Approximate values: calculated results with some random noise added.

[approximate r2SCAN+rVV10 with HSE06 band edges] The conduction band offset (CaSO4 relative to BaS) for Cmcm CaSO4 (010) deposited on Fm-3m BaS (100) is about 1.41 eV.
The value we adopt for the approximate r2SCAN+rVV10 with HSE06 band edges conduction band offset (MoS2 relative to PbF2) of P63/mmc MoS2(0001) on Fm-3m PbF2(111) is -1.94 eV.
Approximate r2SCAN+rVV10 with HSE06 band edges predicts the conduction band offset (Mg3NF3 relative to Si) for Pm-3m Mg3NF3(100) on Fd-3m Si(100) to be 1.66 eV.
For the conduction band offset (SrZrN2 relative to CuAlS2) of R-3m SrZrN2 (10-14) deposited on I-42d CuAlS2 (101), approximate r2SCAN+rVV10 with HSE06 band edges yields about -1.1 eV.
Method: approximate r2SCAN+rVV10 with HSE06 band edges; property: conduction band offset (MgO relative to CuAlS2); structure: Fm-3m MgO (100) deposited on I-42d CuAlS2 (110); value: 3.12 eV.
Applied to Cmcm Ta3N5 (110) deposited on Cm InGa3N4 (010) [wurtzite (11-20)], approximate r2SCAN+rVV10 with HSE06 band edges gives the conduction band offset (Ta3N5 relative to InGa3N4) as about 0.1 eV.
The approximate r2SCAN+rVV10 with HSE06 band edges result for the conduction band offset (GaN relative to HfS3) of F-43m GaN (110) deposited on P2_1/m HfS3 (001) is 2.01 eV.
Modelling P2_1/c ZnAs2 (100) deposited on I4_1/a BaWO4 (001) with approximate r2SCAN+rVV10 with HSE06 band edges, one finds that the conduction band offset (ZnAs2 relative to BaWO4) is -0.6 eV.
The approximate r2SCAN+rVV10 with HSE06 band edges conduction band offset (Si relative to ZrGeTe4) for Fd-3m Si (110) deposited on Cmc2_1 ZrGeTe4 (010) is 0.2 eV.
We report the approximate r2SCAN+rVV10 with HSE06 band edges conduction band offset (SnO2 relative to Sb2Te3) for P4_2/mnm SnO2 (101) deposited on R-3m Sb2Te3 (0001) as 0.14 eV.
If you need the conduction band offset (BiPO4 relative to AlAs) for P3121 BiPO4(10-10) on F-43m AlAs(110), approximate r2SCAN+rVV10 with HSE06 band edges gives 0.6 eV.
Within the approximate r2SCAN+rVV10 with HSE06 band edges approximation, the conduction band offset (SnO2 relative to GaP) for P4_2/mnm SnO2 (110) deposited on F-43m GaP (110) takes the value -1.87 eV.
Turning to I-42d SiO2 (001) deposited on Fm-3m MgO (100), the approximate r2SCAN+rVV10 with HSE06 band edges conduction band offset (SiO2 relative to MgO) amounts to 0.0 eV.
Applied to F-43m BP (110) deposited on P4/nmm TmOI (001) (remark: 4f levels left out), approximate r2SCAN+rVV10 with HSE06 band edges gives the conduction band offset (BP relative to TmOI) as -1.54 eV.
Based on approximate r2SCAN+rVV10 with HSE06 band edges, the conduction band offset (ZnSnSb2 relative to BN) for I-42d ZnSnSb2(110) on F-43m BN(110) is estimated at -2.4 eV.
